Estimates for ideal, clean interfaces

P63/mmc Ti2AlN(0001) on Pm-3m ScPd3(111) / surrogate r2SCAN+rVV10 / ideal work of separation (W_sep): 4.21 J m⁻²
Ti2O3(0001) [R-3c]/ZrCl2(0001) [R3m] interface / surrogate r2SCAN+rVV10 (remark: this method failed a lab check: work of separation) / ideal work of separation (W_sep): 0.48 J m⁻²
LaSb(100) [Fm-3m]/FePt(101) [P4/mmm] interface / surrogate r2SCAN+rVV10 / ideal work of separation (W_sep): 2.17 J m⁻²
YGa2(10-11) [P6/mmm]/ScF3(110) [Pm-3m] interface / surrogate r2SCAN+rVV10 (remark: this method failed a lab check: work of separation) / ideal work of separation (W_sep): 1.06 J m⁻²